# Values estimated by a neural network for known or invented materials

YScO₂(O₂) (Cm), at a temperature of 300 K by ML-r²SCAN => κ_lat without phonon-isotope scattering 12 W/m·K
Fm-3m MgO (100) on a Fm-3m Mg₂Sn (110) substrate, lattice match 2 by ML-r2SCAN+rVV10 with HSE06 band edges => band offset VBM(MgO) − VBM(Mg₂Sn) -3.6 eV
amorphous gallium aluminum tantalum oxide (Ga₀.₅₈Al₀.₂₅Ta₀.₁₇O₁.₆₇) by ML-r2SCAN+rVV10 (remark: a learned potential made the glass) => density 5.4 g/cm3
Os (0001) on Li₂O (111) by ML-r2SCAN+rVV10 with HSE06 band edges => n-type SBH 5.4 eV
C₁₃H₈InF₃N₂Te (C2/m) by ML-r2SCAN+rVV10 => m_e* 4 m_0
Sr2P2O7 (Pnma), interstitial O by ML-r2SCAN with HSE06 band edges (remark: further charges may be stable) => (0/+) CTL above the VBM 1.0 eV
ScRh3 on Si(001), with segregated Al by ML-r2SCAN with HSE06 band edges (remark: this method failed a lab check) => n-type SBH 0.6 eV
ordered Zr₀.₁₂₅Ti₀.₈₇₅Si₁.₈₇₅Sn₀.₁₂₅O₆ (P1) by ML-r²SCAN => optical dielectric constant calculated with r2SCAN 3.3
β-Al1.25In0.25Ga0.5O3/β-Al0.25Ga1.75O3 on β-Al0.25Ga1.75O3(010) by an ML model of a dielectric-dependent hybrid + spin-orbit coupling (remark: this method failed a lab check) => band offset CBM(β-Al₀.₂₅Ga₁.₇₅O₃) − CBM(β-Al₁.₂₅In₀.₂₅Ga₀.₅O₃) -0.5 eV
NaB(PO4)F (Pna21) by ML-r2SCAN+U => predicted bandgap 7.0 eV
LaSiGeBiS₇ (P1) by ML-r2SCAN+rVV10 => bulk modulus 37 GPa
crystalline Zr3TaN4 on amorphous ZrO2 with 4.5 O/nm² between them by ML-r²SCAN (remark: a learned potential made the glass) => unrelaxed W_sep 5.4 J/m²
Na₂Cd₃Fe₉Se₁₂S₂ (C2), Cd hopping between interstitial positions, ion charge: 2, path: the easiest by ML-r2SCAN on a learned potential's paths => migration energy barrier 0.4 eV
amorphous silicon calcium oxide (Si₀.₉₂Ca₀.₀₈O₁.₉₂) by an ML model of a learned potential => density 2.3 g/cm3
WSi₂N₄ monolayer on a NiAl (110) electrode by ML-r2SCAN+rVV10 => unrelaxed work of adhesion 0.3 J/m²
ZrAg/CdSe (10-10) contact by ML-r2SCAN with HSE06 band edges (remark: this method failed a lab check) => n-type SBH -0.3 eV